These calculated values have been blurred a little, so none is exact.

Approximate HSE06 predicts the E_bind (positive means attraction) for As_Ga (q = +1) + As_Ga (q = +1) ⇌ (As_Ga-As_Ga) (q = +2) for the arsenic-arsenic pair (As_Ga–As_Ga) in zinc-blende gallium arsenide (No. 216) to be 0.1 eV.
Going by approximate HSE06 + SOC, the valence band offset of Al0.75Ga0.25Sb with respect to InAs0.5625Sb0.4375 for Al0.75Ga0.25Sb/InAs0.5625Sb0.4375, (001) orientation, at the in-plane lattice constant of GaSb (remark: a layer has next to no gap) should be 0.00 eV.
The approximate HSE06 + SOC data give the valence band offset of Ge with respect to Si0.15625Ge0.84375 for germanium/Si0.15625Ge0.84375, (001) orientation, at the in-plane lattice constant of Ge as 0.10 eV.
For a system consisting of the AlN/GaN(0001) heterojunction, the approximate r²SCAN conduction band offset of AlN with respect to GaN is 1.60 eV.
With approximate r2SCAN+rVV10 with HSE06 band edges, the valence band offset of InSe with respect to MoTe2 for a molybdenum ditelluride/indium monoselenide van der Waals heterostructure (remark: this method failed a lab check: barrier for holes) is about -0.76 eV.
The value we adopt for the approximate r2SCAN+rVV10 with HSE06 band edges conduction band offset of Ge with respect to Al2O3 of a cubic germanium(100)/monoclinic alumina(100) heterostructure is about -2.84 eV.
In approximate HSE06, the Em (3D) associated with Li migration by the interstitial mechanism in SrTiO3 (I4/mcm, tetragonal, charge +1) is about 0.65 eV.
What does approximate HSE06 + SOC give for the conduction band offset of In0.8125Ga0.1875As0.0625P0.9375 with respect to In0.6875Ga0.3125As of In0.6875Ga0.3125As/In0.8125Ga0.1875As0.0625P0.9375 on InP(001)? 0.38 eV.
Property: ΔE_seg (bulk reference); system: the Al impurity occupying Si site 1 in the amorphous Ti0.50Si0.50 contact film on Si (sample 6, neighbouring atoms: 2 Ti and 4 Si); approximate HSE06 + SOC value: -1.55 eV.
In approximate HSE06, the E_bind (positive means attraction) for Li_Ga (q = -1) + Sc_Ga (q = 0) ⇌ (Li_Ga-Sc_Ga) (q = -1) associated with the lithium-scandium pair (Li_Ga–Sc_Ga) in hexagonal gallium nitride is -0.2 eV.
Note that the approximate r2SCAN with HSE06 band edges electron barrier height for the Nb2AlC/aluminum nitride (000-1) metal-semiconductor junction (remark: this method failed its lab check) is 3.1 eV.
The table lists the approximate HSE06 E_bind (positive means attraction) for neutral pair from neutral constituents for the carbon-silicon pair (C_Si–Si_C) in 4H-silicon carbide as 2.0 eV.
If you need the Em (3D) for oxygen-vacancy-assisted migration of oxygen-site chlorine in rock-salt magnesium oxide (+1 charge state) (remark: At the highest saddle the closed shell isn't the lowest electronic state), approximate r²SCAN gives about 4.6 eV.
